Estimated by a model fitted to DFT

Task: estimate the ML-r²SCAN+rVV10 result for the bcc Na (100)/cubic SrTiO3 (110) interface (remark: this method failed a lab check: work of separation).
Answer: work of separation 0.8 J/m²

Task: estimate the ML-r²SCAN+rVV10 result for the tetragonal ZrH2 (101)/β-Mg2Si (111) interface (remark: this method failed a lab check: work of separation).
Answer: work of separation 1.1 J/m²

Task: estimate the ML-r²SCAN+rVV10 result for I41/amd Sn(100) on I41md NbAs(101).
Answer: work of separation 1.8 J/m²

Q: What does ML-r²SCAN+rVV10 give for the tetragonal NbP (001)/cubic CuI (110) interface (remark: this method failed a lab check: work of separation)?
A: The work of separation is 1.9 J/m².

Task: estimate the ML-r²SCAN+rVV10 result for Im-3m W(110) on Pm-3m HfIr3(100).
Answer: work of separation 6.4 J/m²

Task: estimate the ML-r²SCAN+rVV10 result for P4/mmm MnGa(001) on Im-3m Mo(111).
Answer: work of separation 4.4 J/m²

Task: estimate the ML-r²SCAN+rVV10 result for the monoclinic Ir4Si5 (001)/cubic TiRu (100) interface.
Answer: work of separation 5.3 J/m²

Q: What does ML-r²SCAN+rVV10 give for the tetragonal TiAl (101)/antifluorite Rh2P (111) interface?
A: The work of separation is 3.5 J/m².

Task: estimate the ML-r²SCAN+rVV10 result for the trigonal IrGe4 (0001)/rhombohedral RbErO2 (0001) interface (remark: this method failed a lab check: work of separation).
Answer: work of separation 0.5 J/m²

Task: estimate the ML-r²SCAN+rVV10 result for CrB-structured YSi (111) covered by TiAl (101) (remark: this method has passed no lab check, and failed one on pairs that react).
Answer: work of separation 2.4 J/m²

Q: What does ML-r²SCAN+rVV10 give for the TaN (10-11) [P-62m]/monoclinic NbAs2 (20-1) interface?
A: The work of separation is 2.2 J/m².

Task: estimate the ML-r²SCAN+rVV10 result for Fm-3m YB12(110) on R-3 ZnSnF6(01-12) (remark: this method failed a lab check: work of separation).
Answer: work of separation 1.1 J/m²

Task: estimate the ML-r²SCAN+rVV10 result for the cubic ZnSe (111)A/cubic Li3Sb (111) interface.
Answer: work of separation 0.9 J/m²

Task: estimate the ML-r²SCAN+rVV10 result for the cubic LaMg (111)/Td-WTe2 (001) interface.
Answer: work of separation 1.3 J/m²

Q: What does ML-r²SCAN+rVV10 give for the hexagonal Ti (0001)/orthorhombic CaTi2O4 (001) interface?
A: The work of separation is 3.1 J/m².

Task: estimate the ML-r²SCAN+rVV10 result for the hexagonal Tc (10-10)/hexagonal Pr (0001) interface.
Answer: work of separation 3.5 J/m²

Task: estimate the ML-r²SCAN+rVV10 result for the NaCl-type TbTe (100)/L21 Co2MnSn (100) interface.
Answer: work of separation 2.6 J/m²

Task: estimate the ML-r²SCAN+rVV10 result for the cubic LiBr (100)/cubic CdSe (100) interface.
Answer: work of separation 0.3 J/m²

Q: What does ML-r²SCAN+rVV10 give for the hexagonal Co (10-11)/orthorhombic W2C (010) interface?
A: The work of separation is 4.7 J/m².

Task: estimate the ML-r²SCAN+rVV10 result for the orthorhombic Ti6Ge5 (010)/cubic Nb3Pt (100) interface.
Answer: work of separation 3.8 J/m²

Q: What does ML-r²SCAN+rVV10 give for P63/mmc Os(10-11) on Pm-3m NiAl(110)?
A: The work of separation is 4.8 J/m².

Task: estimate the ML-r²SCAN+rVV10 result for the hexagonal MoN (10-10)/α-W (110) interface.
Answer: work of separation 4.9 J/m²

Q: What does ML-r²SCAN+rVV10 give for the cubic FeRh (110)/trigonal SiO2 (10-11) interface (remark: this method failed a lab check: work of separation)?
A: The work of separation is 2.1 J/m².

Task: estimate the ML-r²SCAN+rVV10 result for Pnma PbBr2(001) on Cmcm BaZnOS(011).
Answer: work of separation 0.5 J/m²